Predictions of a model fitted to DFT for real and hypothetical materials (not calculations).

Si on Sr's site in SrBi2O4 (C2/m) was studied in ML-hybrid DFT (HSE06) (remark: further charges may be stable), where its (0/+1) defect level above the top of the valence band equals 3.0 eV.
K2BaHfNpO8 (Fm-3m) was studied in ML-DFT (r2SCAN), where its effective mass of electrons equals 10 m_e.
Al on Ni's site in NiO (F-43m) (in the growth that favours it most) was studied in ML-r2SCAN with HSE06 band edges (remark: further charges may be stable), where its formation energy (E_F = E_g/2) equals 0.4 eV.
Within ML-r2SCAN+rVV10, C29H29NO8S2 (P1) is found to have a shear modulus of elasticity of 5 GPa.
In(101) on LiAlO2(100) (γ-LiAlO2 structure) was studied in ML-r2SCAN+rVV10 with HSE06 band edges, where its E_c − E_F at the interface equals 2.1 eV.
Within ML-DFT (r2SCAN), Ca3Ti12Ni11AgPt6 (P4/mmm) is found to have a plasma frequency ω_p of 2.9 eV.
P63/mmc TaS2(0001) on R-3m PtCoO2(01-12) was studied in ML-r2SCAN+rVV10 (remark: this method failed a lab check), where its W_sep equals 0.9 J/m².
Within ML-r2SCAN with HSE06 band edges, C on Rb's site in RbCO3 (C2/c) (remark: further charges may be stable) is found to have a (−1/0) defect level above the top of the valence band of 4.4 eV.
Au at infinite dilution in body-centered cubic Ga (Im-3m) was studied in ML-DFT (r2SCAN), where its dissolution energy from the elemental solute equals -0.1 eV.
Within ML-r2SCAN+rVV10, rhombohedral InF3(10-14) covered by tetragonal InGaP2(100) [zincblende (110)] (remark: this method failed a lab check) is found to have a W_sep of 1.2 J/m².
Within ML-DFT (r2SCAN), Zr4PtCu2Al (R-3m) is found to have a shear modulus of elasticity of 33 GPa.
Mn3Tl4FeAs3I18Cl4 (P21) was studied in ML-r2SCAN+U, where its shear modulus of elasticity equals 6 GPa.
CaNa2GaF8 (P2/m) was studied in ML-hybrid DFT (HSE06), where its estimated bandgap energy equals 3.4 eV.
Na2SrZrF8 (I-4) was studied in ML-DFT (r2SCAN), where its effective mass of electrons equals 24 m_e.
Within ML-r2SCAN+rVV10 with HSE06 band edges, P63/mmc MnSb(10-10) on R-3m YOF(0001) (remark: this method failed a lab check) is found to have an E_c − E_F at the interface of 3.3 eV.
Within ML-DFT (r2SCAN), Ti solute in Ta at 800 K is found to have a free energy of solute segregation to grain boundaries of -0.4 eV.
Within ML-r2SCAN with HSE06 band edges, O vacancy in SrVO2(SO3)F (Pbca) (in the growth that favours it most) (remark: further charges may be stable) is found to have a formation energy (E_F = E_g/2) of 1.2 eV.
Within ML-vdW-DF-cx, a (001)-oriented surface of ScTe3 (P21/m) is found to have an electron work function of 5.3 eV.
A neutral V_Zn center in Zr3Sc12Zn3NO4 (Cmcm) (at the Zn-rich extreme) was studied in ML-DFT (r2SCAN), where its E_f equals 2.7 eV.
Hf2TeH4S (Aem2) was studied in ML-DFT (r2SCAN), where its bulk modulus K equals 85 GPa.
Y6Ho2Si2Ag2S17 (P-1) was studied in ML-DFT (r2SCAN) (remark: 4f levels left out), where its estimated bandgap energy equals 2.2 eV.
the InAs/In0.25Al0.4375Ga0.3125Sb heterojunction (substrate: InAs(001)) was studied in ML-HSE06+SOC (remark: this method failed a lab check), where its valence band lineup (first layer measured from the second layer) equals -0.5 eV.
Hf2NbN3 (P63mc) was studied in ML-DFT (r2SCAN), where its ΔH_f equals -1.7 eV atom⁻¹.
A Si_V center in V2O3(TeO3)2 (P21/c) was studied in ML-r2SCAN+rVV10 with HSE06 band edges (remark: further charges may be stable), where its (−1/0) defect level above the top of the valence band equals 1.3 eV.
Within ML-DFT (r2SCAN), the (10-11) surface of MnCo3Ga2 (P-3m1) is found to have a surface energy of 2.1 J/m².
Within ML-r2SCAN with HSE06 band edges, Ta2Co on AlN(000-1) (remark: this method failed a lab check) is found to have an E_c − E_F at the interface of 2.4 eV.
Ba2Pd3Pt (R-3m) was studied in ML-DFT (r2SCAN), where its bulk modulus K equals 89 GPa.
Within ML-r2SCAN+D3, glassy tin-germanium-silicon-arsenic (6 at.% Sn, 16 at.% Ge, 30 at.% Si and 48 at.% As) (remark: a learned potential made the glass) is found to have a formation energy of -0.2 eV atom⁻¹.
hexagonal InGaO3(0001) covered by hexagonal TaB2(10-12), lattice match 2 was studied in ML-r2SCAN+rVV10 (remark: this method failed a lab check), where its W_sep equals 2.6 J/m².
Within an ML model of the study of a defect (r2SCAN, against HSE06's band edges), a V_Cs center in Cs2Te3O8 (P-1) (remark: further charges may be stable) is found to have a mid-gap defect formation energy in the most favourable chemical-potential limit of 0.8 eV.
InAgZnGa2 (I-4m2) was studied in ML-DFT (r2SCAN), where its plasma frequency ω_p equals 7.3 eV.
glassy Al19.4Hf8.4Zr5.5Ti3.3O63.4 was studied in ML-r2SCAN+rVV10 (remark: a learned potential made the glass), where its Young's modulus equals 148 GPa.